Machine-learning estimates for materials that may not exist.

Compound  Space group  System  Method  Remark  (+/0) donor level below the conduction band [eV]
GaAs (gallium arsenide)  F4̄3m  silicon on the gallium site (Si_Ga)  ML-r2SCAN with HSE06 band edges  further charges may be stable  0.0
ordered GaAs₀.₇₅P₀.₂₅  Pmm2  chromium on the gallium site (Cr_Ga)  ML-r2SCAN+rVV10 with HSE06 band edges  further charges may be stable  1.5
MgBeSi₂Sb₄  I4̄  vanadium on the silicon site  ML-r2SCAN+rVV10 with HSE06 band edges  further charges may be stable  1.4
InOF  Pnma  F on O's site  ML-HSE06  further charges may be stable  0.0
KInBr₃  P3̄  interstitial lithium atom (Liᵢ)  ML-r2SCAN+rVV10 with HSE06 band edges  further charges may be stable  0.5
Ca₂Al₂O₅ (dicalcium aluminate)  Fmmm  tellurium on the oxygen site (Te_O)  ML-r2SCAN with HSE06 band edges  further charges may be stable  3.5
Ba₂AgSb  Fm3̄m  selenium on the antimony site (Se_Sb)  ML-HSE06  further charges may be stable  0.0
Sr₄AlO(BO₃)₃  Cm  silicon on the aluminum site (Si_Al)  ML-DD-RSH-CAM  further charges may be stable  1.4